Neural-network predictions for materials that may not exist (not simulated directly).

Within ML-r²SCAN+rVV10, Mg2 Se1 Te1 [P-4m2] is found to have a mean linear thermal expansion at 300 K of 5.3 ppm/K.
the In1 N1 Sc2(10-10) surface [P63/mmc] was studied in ML-r2SCAN meta-GGA, where its surface energy equals 1.22 J/m².
Within ML-r²SCAN+rVV10 with HSE06 band edges, Cmc21 Bi2GeO5(100) on Fm-3m PbS(110) is found to have a valence offset (film less substrate) of -2.81 eV.
the Hg0.625Zn0.375S0.1875Se0.8125/GaAsSb (50% Sb) interface, coherently strained to (001)-oriented InP was studied in ML-HSE06 with spin–orbit coupling (remark: this method failed a lab check), where its hole barrier from the first layer into the second equals -0.73 eV.